Estimates for ideal, clean interfaces

1. ThTe (110) grown on LaRh2 (111): surrogate r²SCAN+rVV10 interfacial work of separation 2.39 J m-2
2. Fe4N (110) grown on FeP2 (010): surrogate r²SCAN+rVV10 (remark: this method failed a lab check: work of separation) interfacial work of separation 3.24 J m-2
3. P63/mmc Ta2AlC(0001) on Pnma BaCO3(001): surrogate r²SCAN+rVV10 (remark: this method failed a lab check: work of separation) interfacial work of separation 0.6 J m-2
4. ScAl3 (111) grown on TiTe2 (0001): surrogate r²SCAN+rVV10 interfacial work of separation 0.86 J m-2
5. HgCdO2 (11-1) grown on BaSnO3 (100): surrogate r²SCAN+rVV10 interfacial work of separation 1.03 J m-2
6. In (110) grown on AgGaSe2 (101): surrogate r²SCAN+rVV10 (remark: this method failed a lab check: work of separation) interfacial work of separation 0.82 J m-2
7. TbHg (100) grown on hexagonal YSi2 (10-11): surrogate r²SCAN+rVV10 interfacial work of separation 2.32 J m-2
8. Cr2AlC (0001) grown on Mo2N (101): surrogate r²SCAN+rVV10 interfacial work of separation 5.27 J m-2
9. R-3m KPrTe2(0001) on P63/m PrBr3(10-10): surrogate r²SCAN+rVV10 interfacial work of separation 0.35 J m-2
10. Er (0001) grown on CoGa (110): surrogate r²SCAN+rVV10 interfacial work of separation 3.4 J m-2
11. PrB6 (111) grown on V (100): surrogate r²SCAN+rVV10 interfacial work of separation 3.46 J m-2
12. Sb (0001) in contact with VC (110) (rock salt type): surrogate r²SCAN+rVV10 (remark: this method has passed no lab check, and failed one on pairs that react) interfacial work of separation 1.48 J m-2